| formula | symmetry | theory | reflectance (650 nm) [%] |
|---|---|---|---|
| TaAl9CrGa2Ag8 | P4/mmm | ML-r²SCAN | 67.8 |
| YCuAgSi2 | I-4m2 | ML-r²SCAN | 49.0 |
| Mg2Si2Al3 | C2/m | ML-r²SCAN | 65.3 |
| Co3Ag4 | I4/mmm | ML-r²SCAN | 71.6 |
| La7Be3N2 | Cmmm | ML-r²SCAN | 61.0 |
| Cr3Pd3Ru3Pt7 | P4/mmm | ML-r²SCAN | 72.1 |
| LaMgSc6Si2Pt7 | P-43m | ML-r²SCAN | 53.2 |
| Mg6PdSn | P4/mmm | ML-r²SCAN | 74.2 |
| La3Th14In7FeBi8 | P4/mmm | ML-r2SCAN+rVV10 | 51.7 |
| CoIrGaSn | F-43m | ML-r²SCAN | 46.6 |
| SrAg10Ga2 | Fmmm | ML-r²SCAN | 81.2 |
| V2PdRh3 | Cmmm | ML-r²SCAN | 69.1 |